orthorhombic Rb2Be2Cd3Fe6As3P5 (space group Cmc21) by ML-HSE06 hybrid DFT => predicted bandgap energy 0.29 eV
orthorhombic Na2Mg2MoO6 (space group Pnma) by ML-r2SCAN meta-GGA => electronic dielectric permittivity εel (r2SCAN meta-GGA) 3.62
1L HfSe2 in contact with Hf(0001) by ML-r2SCAN+rVV10 => work of separation without relaxation 1.97 J m⁻²
Nb4Be3Ga (space group I4/mmm), (105) surface by ML-r2SCAN meta-GGA => workfunction 4.24 eV
trigonal dichromium triselenide(10-10) surface (space group P-31c), from the bulk band edges by ML-HSE06 hybrid DFT => ionization potential 5.93 eV
monolayer Bi2Se3 on Sb(0001) by ML-r2SCAN+rVV10 => work of separation without relaxation 0.29 J m⁻²
tetragonal Gd2SnTe(101) surface (space group I41/amd) by ML-r2SCAN+rVV10 => workfunction 3.59 eV
rhombohedral Zr4RhAg3 (space group R-3m) by ML-r2SCAN meta-GGA => shear elastic modulus 27.4 GPa